Rough figures, taken from calculations and perturbed at random.

Note that the approximate hybrid DFT (HSE06) E_bind (neutral defects, positive means attraction) for the Ga–Na complex (Ga_Zn–Na_Zn) in ZnO (remark: a level of Na_Zn may be missing) is 2.60 eV.
The value we adopt for the approximate hybrid DFT (HSE06) E_bind (neutral defects, positive means attraction) of the Ge–Si complex (Ge_Si–Si_i) in Si is about -0.12 eV.
In the case of Sb on Si's site next to interstitial H in zinc-blende SiGe (F-43m, an ordered alloy) (remark: Sb_Si–H_i(0) can rearrange into a lower defect; Sb_Si–H_i can rearrange into a lower defect), the E_bind (neutral defects, positive means attraction) from approximate hybrid DFT (HSE06) is 1.11 eV.
If approximate hybrid DFT (HSE06) is used for Al on Zn's site next to a vacancy of Zn in ZnTe (F-43m), the resulting E_bind (neutral defects, positive means attraction) is about 2.5 eV.
Here the E_bind (neutral defects, positive means attraction) for the N–Y complex (N_O–Y_Ge) in α-quartz GeO2 (remark: N_O–Y_Ge can rearrange into a lower defect; Y_Ge can rearrange into a lower defect) is given by approximate hybrid DFT (HSE06) as 1.5 eV.
The approximate hybrid DFT (HSE06) result for the E_bind (neutral defects, positive means attraction) of the Al–Si complex (Al_Zn–Si_Ga) in InGaZnO4 (P2/m, monoclinic, an ordered alloy) is -0.5 eV.
Within the approximate hybrid DFT (HSE06) approximation, the E_bind (neutral defects, positive means attraction) for a sulfur–tungsten divacancy (V_S–V_W) in 2H-WS2 takes the value 2.01 eV.
In this work, the E_bind (neutral defects, positive means attraction) for Sn on C's site next to Sn on C's site in C (Fd-3m) (remark: Sn_C–Sn_C(0) may not be converged) at the approximate hybrid DFT (HSE06) level is -4.4 eV.
With the approximate hybrid DFT (HSE06) functional, the E_bind (neutral defects, positive means attraction) for B on Mg's site next to a vacancy of Mg in MgO (Fm-3m) works out to 6.17 eV.
Using approximate hybrid DFT (HSE06), we find that the E_bind (neutral defects, positive means attraction) for the Al–N complex (Al_Mg–N_O) in MgO is about 4.76 eV.
As for the Ti–Zr complex (Ti_Hf–Zr_Hf) in monoclinic HfO2, the E_bind (neutral defects, positive means attraction) with approximate hybrid DFT (HSE06) comes out at about -0.14 eV.
